All results below come from a machine-learned surrogate that estimates what the named method would give; none is a calculation or measurement. Some random noise has been added.

In the ML-estimated DFT-HSE06 description of the MgBi3V complex in Si-I (remark: all defects neutral), the total vacancy-dopant binding energy is 7.2 eV.
For a system consisting of Si containing the cobalt interstitial attached to the Se3V cluster, the ML-estimated DFT-HSE06 sequential binding energy (energy with which the preformed neutral cluster holds one further neutral interstitial) is 1.8 eV.
The ML-estimated DFT-HSE06 data give the sequential binding energy (energy with which the preformed neutral cluster holds one further neutral interstitial) for a vacancy with two Mg on neighbouring lattice sites in diamond cubic Si (Fd-3m) after capturing the silver interstitial as 2.8 eV.
The value we adopt for the ML-estimated DFT-HSE06 association energy (> 0 is attractive) for neutral pair from neutral constituents of a Ba substitutional on Ge next to C in an interstitial position (Ba_Ge–C_i) in zinc-blende Si0.5Ge0.5 (long-range-ordered alloy) is about 2.03 eV.
The ML-estimated DFT-HSE06 value of the complex binding energy (neutral pair from neutral constituents, energy cost of separating the pair) for substitutional gold paired with substitutional vanadium in α-Ge is 1.00 eV.
Applied to the defect in diamond cubic Si made by adding one sodium atom in an interstitial position to the Zn2V complex, ML-estimated DFT-HSE06 gives the interstitial trapping energy (energy before capture minus energy after, neutral charge states throughout) as 2.9 eV.
According to ML-estimated DFT-HSE06, the total complex binding energy (summed formation energies of the neutral constituents minus that of the neutral cluster) for a complex of one vacancy and four Mg on adjoining lattice sites in diamond cubic Si (Fd-3m) equals about 6.2 eV.
Using ML-estimated DFT-HSE06, we find that the binding energy Eb (positive = bound) for neutral defects for the Cr_Si-Nb_i complex in zinc-blende SiGe (ordered alloy structure) is 2.75 eV.
Within ML-estimated DFT-HSE06, the capture energy (drop in energy on adding one neutral interstitial to the neutral cluster) for hydrogen at an interstitial site held at a vacancy whose nearest neighbours include four Se in silicon comes to 1.4 eV.
For a system consisting of Sr_Si-Au_Si in zincblende Si0.5Ge0.5 (F-43m, ordered alloy structure), the ML-estimated DFT-HSE06 association energy (positive means attraction) for neutral defects is 0.8 eV.
ML-estimated DFT-HSE06 binding energy (positive if they attract) (between neutral defects) for a vacancy–magnesium defect pair (v_Si–Mg_Ge) in zinc blende SiGe (ordered mixed crystal): about 2.3 eV.
For a Ru–Ca defect pair (Ru_i–Ca_Si) in diamond cubic Si (Fd-3m), the ML-estimated DFT-HSE06 pairing energy (neutral pair from neutral constituents, energy released on pairing) is 2.5 eV.
The ML-estimated DFT-HSE06 prediction for the pairing energy (neutral pair from neutral constituents, isolated defects minus complex) of a pair made of a manganese interstitial defect and germanium-site magnesium (Mn_{i}–Mg_{Ge}) in zinc-blende SiGe (F-43m, ordered arrangement of the alloy atoms) is 2.00 eV.
With the ML-estimated DFT-HSE06 functional, the binding energy of the added interstitial for one lithium atom in an interstitial position bound to a vacancy whose nearest neighbours include four C in diamond cubic Si (Fd-3m) (remark: all defects neutral) works out to 3.38 eV.
